Estimates for ideal, clean interfaces

ScB<sub>2</sub>(0001)/GaGeTe(0001) interface by estimated r2SCAN+rVV10 (remark: this method failed a lab check: work of separation) -> ideal work of separation 1.2 J m-2
Ti<sub>3</sub>B<sub>4</sub>(001)/Ni<sub>2</sub>In<sub>3</sub>(10-10) interface by estimated r2SCAN+rVV10 -> ideal work of separation 3.46 J m-2
Pm-3n Mo3Ga(111) on Pnma ZrGe(001) by estimated r2SCAN+rVV10 -> ideal work of separation 3.53 J m-2
FeNi<sub>3</sub>(110)/rhombohedral GeTe(11-20) interface by estimated r2SCAN+rVV10 (remark: this method failed a lab check: work of separation) -> ideal work of separation 2.63 J m-2
I4/mcm Mo2B(211) on Fd-3m C(110) by estimated r2SCAN+rVV10 (remark: this method failed a lab check: work of separation) -> ideal work of separation 5.22 J m-2
P-6m2 MoP(10-11) on I4/mmm TaNi2(112) by estimated r2SCAN+rVV10 -> ideal work of separation 4.42 J m-2
Pm-3m KNiF3(100) on P21/c NdS2(010) by estimated r2SCAN+rVV10 -> ideal work of separation 1.02 J m-2
Pm-3m ErMg(110) on Pnnm RuSb2(010) by estimated r2SCAN+rVV10 (remark: this method failed a lab check: work of separation) -> ideal work of separation 2.41 J m-2
FeNi<sub>3</sub>(110)/YNi<sub>2</sub>(111) interface by estimated r2SCAN+rVV10 -> ideal work of separation 3.55 J m-2
CaTi<sub>2</sub>O<sub>4</sub>(001)/Ag(111) interface by estimated r2SCAN+rVV10 -> ideal work of separation 1.58 J m-2
SrSn<sub>2</sub>As<sub>2</sub>(0001)/CaCd<sub>2</sub>Sb<sub>2</sub>(0001) interface by estimated r2SCAN+rVV10 (remark: this method failed a lab check: work of separation) -> ideal work of separation 0.46 J m-2
SiO<sub>2</sub>(101) [I-42d]/CuBS<sub>2</sub>(103) interface by estimated r2SCAN+rVV10 -> ideal work of separation 1.99 J m-2
Zn(0001)–corundum-type Ga<sub>2</sub>O<sub>3</sub>(11−20) interface by estimated r2SCAN+rVV10 (remark: this method failed a lab check: a work of adhesion's change between two substrates) -> ideal work of separation 0.67 J m-2
Pd<sub>3</sub>Te<sub>2</sub>(110)/KDyS<sub>2</sub>(0001) interface by estimated r2SCAN+rVV10 (remark: this method failed a lab check: work of separation) -> ideal work of separation 0.51 J m-2
LaNi<sub>2</sub>(100)/KBr(100) interface by estimated r2SCAN+rVV10 (remark: this method failed a lab check: work of separation) -> ideal work of separation 0.29 J m-2
Tl(0001)–La-terminated La<sub>2</sub>SiO<sub>5</sub>(010) interface by estimated r2SCAN+rVV10 (remark: this method failed a lab check: a work of adhesion's change between two substrates) -> ideal work of separation 0.56 J m-2